Estimated by a model fitted to DFT

monoclinic HfO2 (space group P21/c), Ag on Hf's site next to interstitial O
functional: ML-predicted HSE
binding energy of the complex for (Ag_Hf-O_i)^{-} formed from Ag_Hf^{-} + O_i^{0} (energy cost of separating the pair): 1.11 eV

4H-carborundum (space group P6_3mc, hexagonal), diffusion of Si-site S via Si vacancies, net charge 0
functional: surrogate r²SCAN
migration barrier: 5.2 eV